Machine-learning estimates, not calculations

| compound | functional | remark | work of separation W_sep [J/m^2] |
|---|---|---|---|
| Ga(010) in contact with ZrO2(100) (polar orthorhombic hafnia type) | ML-predicted r2SCAN+rVV10 | this method failed a lab check: a work of adhesion's change between two substrates | 0.9 |
| MgCu2(100) (Fd-3m)/Ga2O3(10-11) (R-3c) | ML-predicted r2SCAN+rVV10 | this method failed a lab check: work of separation | 2.67 |
| W(100) (Im-3m)/Cu2GeTe3(101) (Imm2) | ML-predicted r2SCAN+rVV10 | - | 3.26 |
| P63/mmc Co(0001) on C2/c ZnSiO3(110) | ML-predicted r2SCAN+rVV10 | this method failed a lab check: work of separation | 1.33 |
| Pd4Se(100) (P-421c)/LuMg(110) (Pm-3m) | ML-predicted r2SCAN+rVV10 | - | 4.45 |
| Ti3Al(20-21) (P63/mmc)/Rh(100) (Fm-3m) | ML-predicted r2SCAN+rVV10 | - | 6.26 |
| MgCu2(110) (Fd-3m)/Co(110) (Fm-3m) | ML-predicted r2SCAN+rVV10 | - | 3.78 |
| HfMo2(111) (Fd-3m)/KHgF3(110) (Pm-3m) | ML-predicted r2SCAN+rVV10 | this method failed a lab check: work of separation | 4 |
| Ta2GaC(0001) (P63/mmc)/GaP(110) (F-43m) | ML-predicted r2SCAN+rVV10 | this method failed a lab check: work of separation | 3.3 |
| In(101) in contact with B-ended aluminium diboride-structured ScB2(11−21) | ML-predicted r2SCAN+rVV10 | this method has passed no lab check, and failed one on pairs that react | 1.89 |
| P42/mnm CrO2(100) on F-43m InAs(110) | ML-predicted r2SCAN+rVV10 | this method failed a lab check: work of separation | 1.25 |
| ScPt(110) (Pm-3m)/ZrRu(100) (Pm-3m) | ML-predicted r2SCAN+rVV10 | - | 3.89 |
| Cmcm CrB(111) on I-42d CuPN2(101) | ML-predicted r2SCAN+rVV10 | this method failed a lab check: work of separation | 2.41 |
| Nb3Si(100) (P42/n)/MoSi2(001) (I4/mmm) | ML-predicted r2SCAN+rVV10 | - | 3.72 |
| NbSe2(0001) (P63/mmc)/PtSn(10-11) (P63/mmc) | ML-predicted r2SCAN+rVV10 | - | 1.22 |
| YCu5(10-10) (P6/mmm)/BiVO4(010) (Pbcn) | ML-predicted r2SCAN+rVV10 | this method failed a lab check: work of separation | 1.93 |